Neural-network predictions for materials that may not exist (not simulated directly):

When Pb2SnO4 in Pbam, orthorhombic is calculated with ML-r2SCAN+rVV10, the compression modulus is 52 GPa. We ran ML-DFT (r2SCAN) on Ba2ThPd3 in P-6m2, hexagonal and found that its compression modulus is 43 GPa. We ran ML-DFT (r2SCAN) on ZnW2O7 in Pa-3 and found that its compression modulus is 38 GPa. When ScZrZn in I4mm, tetragonal is calculated with ML-DFT (r2SCAN), the compression modulus is 84 GPa. When Ta3S8 in R-3 is calculated with ML-DFT (r2SCAN), the compression modulus is 46 GPa. When AlAuO4 in P21/c, monoclinic is calculated with ML-DFT (r2SCAN), the compression modulus is 208 GPa. When Cu4PtO5 in P2/m, monoclinic is calculated with ML-DFT (r2SCAN), the compression modulus is 164 GPa. We ran ML-DFT (r2SCAN) on Yb2Mn9Te8O3 in P-62m, hexagonal and found that its compression modulus is 51 GPa. We ran ML-DFT (r2SCAN) on La4CoBi in C2/m, monoclinic and found that its compression modulus is 35 GPa. We ran ML-DFT (r2SCAN) on Sc3CoAl3Ge2 in P-62m, hexagonal and found that its compression modulus is 109 GPa. We ran ML-r2SCAN+U on Li3FeAl3O7 in R-3m, rhombohedral and found that its compression modulus is 159 GPa. We ran ML-DFT (r2SCAN) on Ba2Sr4La6Te9O3 in Pmmm, orthorhombic and found that its compression modulus is 49 GPa.